| Formula | Space group | Case | Method | Result |
|---|---|---|---|---|
| Ni3Sb | Pmmn | - | ML-r²SCAN, quasi-harmonic to first order | αV/3 at 300 K (r2SCAN) 14.5 ×10⁻⁶ K⁻¹ |
| PdPt2Ge4 | C2/m | - | ML-r²SCAN | bulk modulus K 135 GPa |
| NbIO₃ | P6₃, No. 173 | - | ML-r²SCAN | effective mass of holes 1.22 m₀ |
| Sc4CoRe2N4 | Pbcm | (100) surface | ML-r²SCAN | work function Φ 3.29 eV |